Surrogate-model predictions for real and hypothetical materials (not first-principles results).

As$_{2}$IrAg in P2$_{1}$/c / ML-DFT-r2SCAN / ε$_{2}$ at 1 eV excluding the intraband (Drude) term 17.5
Y$_{5}$Sn$_{5}$Te$_{3}$S$_{2}$ in P2 / ML-r2SCAN+rVV10 / D(E$_{F}$) with spin-orbit interaction 0.271 per eV per atom